Rough figures, taken from calculations and perturbed at random.

The transition level below conduction band (+1/0) that approximate DFT-HSE06 assigns to the Zn_Al–Li_Al pair in w-AlN is 5.94 eV.
Next is the F_i–F_i pair in quartz (SiO2) (P3221) (remark: the host may rearrange around F_i–F_i(0); F_i can rearrange into a lower defect), where approximate DFT-HSE06 puts the binding energy (positive if they attract) (between neutral defects) at about 2.18 eV.
Turning to the C-segregated Σ5(310) boundary in Cu (interstitial position 1), the approximate LDA (VASP, on a learned potential's structure) segregation energy per defect amounts to about -0.88 eV.
The table lists the approximate DFT-HSE06 migration barrier (in all three dimensions) for He hopping between interstitial positions in Y2O3 (Ia-3, bixbyite, net charge 0) as about 0.81 eV.
Turning to the Se dopant occupying Si site 4 in plane 2 of an amorphous Co0.50Si0.50 contact to Si (1 Co and 4 Si nearest neighbors, sample 2), the approximate r2SCAN (VASP, relaxed) shift of the electron barrier amounts to -0.54 eV.
In approximate DFT-r2SCAN, the segregation energy (from the interior of AlN) associated with Sb_N at the AlN/GaN(0001) interface (2.85×10¹⁴ per cm²) is about -2.08 eV.
Within approximate r2SCAN+rVV10, the work of separation for a film of Na(110) on N-terminated Ti3AlN(001) (antiperovskite structure) comes to about 1.29 J/m².
We report the approximate DFT-HSE06 metastable transition level above valence band (-1/-2) for the Mg_Si–B_Si pair in beta-Si3N4 as 1.15 eV.
Approximate DFT-r2SCAN predicts the free energy of segregation to grain boundaries for rhodium containing dissolved nitrogen at 650 kelvin to be -1.1 eV.
In approximate DFT-HSE06, the binding energy (positive if they attract) (Fermi level at the valence band's top) associated with the Ga_Zn–Cl_O pair in wurtzite ZnO is -1.1 eV.
At the approximate DFT-HSE06 level, the metastable transition level below conduction band (+2/+1) for Cl on O's site next to interstitial F in monoclinic ZrO2 (P21/c) is about 3.6 eV.
Approximate DFT-r2SCAN top of the highest hop in which the guest moves for the N–vacancy pair moving on the C sublattice in TiC (Fm-3m, rock-salt): 3.84 eV.
If approximate DFT-HSE06 is used for the Zn_Ga–C_O pair in β-Ga2O3 (C2/m), the resulting transition level above valence band (0/-1) is about 3.20 eV.
The table lists the approximate DFT-HSE06 migration barrier (within the (0 0 1) plane) for Fe hopping between interstitial positions in WS2 (P63/mmc, bulk 2H, net charge 0, unpaired electrons: 2) as 0.29 eV.
Note that the approximate DFT-HSE06 binding energy (positive if they attract) (between neutral defects) for the Nb_Ti–La_Sr pair in antiferrodistortive SrTiO3 (remark: sensitive to the host's soft mode; the perfect host can distort, which the reference lacks) is -0.3 eV.
With exchange and correlation described by approximate DFT-r2SCAN, the migration barrier (along [0 1 0]) for the Mg–vacancy pair moving on the Al sublattice in Al2O3 (C2/m, θ-phase, net charge -4) is 2.42 eV.
For a system consisting of Li as an interstitial at the interface of GaAs on Ge(001) (1.55×10¹⁴ per cm²), the approximate DFT-r2SCAN segregation energy (from the interior of GaAs) is -0.22 eV.
